Predictions of a model fitted to DFT (not first-principles results):

[ML-DFT (r2SCAN)] Hf1 Ir1 Mg1 Si1 [#216] (remark: probably metallic, and in good metals electrons carry most of the heat): minimum lattice thermal conductivity = 0.765 W/(m K)
[ML-DFT (r2SCAN)] Au7 Ba2 Bi1 [#115] (remark: probably metallic, and in good metals electrons carry most of the heat): minimum lattice thermal conductivity = 0.303 W/(m K)
[ML-DFT (r2SCAN)] Ga1 Mg12 Zn6 [#148] (remark: probably metallic, and in good metals electrons carry most of the heat): minimum lattice thermal conductivity = 0.749 W/(m K)
[ML-DFT (r2SCAN)] Mg1 O2 Sr1 [#62]: minimum lattice thermal conductivity = 1.32 W/(m K)